# Estimates from a network trained on simulations for materials that may not exist

- stack of two TiTaS4 monolayers: ML-r2SCAN+rVV10 (remark: this method failed a lab check) work of separation 0.339 J/m²
- stack of two ReVSe4 monolayers: ML-r2SCAN+rVV10 (remark: this method failed a lab check) work of separation 0.349 J/m²
- stack of two Cu2WS4 monolayers: ML-r2SCAN+rVV10 (remark: this method failed a lab check) work of separation 0.274 J/m²
- bilayer Pd3Pb2Se2: ML-r2SCAN+rVV10 (remark: this method failed a lab check) work of separation 0.541 J/m²
- stack of two CrAsS4 monolayers: ML-r2SCAN+rVV10 (remark: this method failed a lab check) work of separation 0.263 J/m²
- bilayer NbAgP2S6: ML-r2SCAN+rVV10 (remark: this method failed a lab check) work of separation 0.254 J/m²
- bilayer ZnAsSe3: ML-r2SCAN+rVV10 (remark: this method failed a lab check) work of separation 0.275 J/m²
- stack of two SnPHO3 monolayers: ML-r2SCAN+rVV10 (remark: this method failed a lab check) work of separation 0.320 J/m²
- bilayer La2PBr2: ML-r2SCAN+rVV10 (remark: this method failed a lab check) work of separation 0.203 J/m²
- stack of two CdIn2S4 monolayers: ML-r2SCAN+rVV10 (remark: this method failed a lab check) work of separation 0.435 J/m²
- stack of two MnAgP2Te6 monolayers: ML-r2SCAN+rVV10 (remark: this method failed a lab check) work of separation 0.317 J/m²
- stack of two AuSe2Cl monolayers: ML-r2SCAN+rVV10 (remark: this method failed a lab check) work of separation 0.286 J/m²
- stack of two NbS4Br monolayers: ML-r2SCAN+rVV10 (remark: this method failed a lab check) work of separation 0.250 J/m²
- bilayer LuOI: ML-r2SCAN+rVV10 (remark: this method failed a lab check) work of separation 0.265 J/m²
- stack of two CdSeO3(H2O) monolayers: ML-r2SCAN+rVV10 (remark: this method failed a lab check) work of separation 0.256 J/m²
- stack of two PbBi2Se4 monolayers: ML-r2SCAN+rVV10 (remark: this method failed a lab check) work of separation 0.294 J/m²
- stack of two NbCoTe4 monolayers: ML-r2SCAN+rVV10 (remark: this method failed a lab check) work of separation 0.365 J/m²
- bilayer 1T-GeSi2: ML-r2SCAN+rVV10 (remark: this method failed a lab check) work of separation 0.335 J/m²
- stack of two PdSO3 monolayers: ML-r2SCAN+rVV10 (remark: this method failed a lab check) work of separation 0.309 J/m²
- bilayer Nb2PdTe6: ML-r2SCAN+rVV10 (remark: this method failed a lab check) work of separation 0.360 J/m²
- stack of two TaOsTe4 monolayers: ML-r2SCAN+rVV10 (remark: this method failed a lab check) work of separation 0.364 J/m²
- stack of two ZrTe2 monolayers: ML-r2SCAN+rVV10 (remark: this method failed a lab check) work of separation 0.323 J/m²
- stack of two TaPSe3 monolayers: ML-r2SCAN+rVV10 (remark: this method failed a lab check) work of separation 0.307 J/m²
- bilayer LiAcP2S6: ML-r2SCAN+rVV10 (remark: this method failed a lab check) work of separation 0.238 J/m²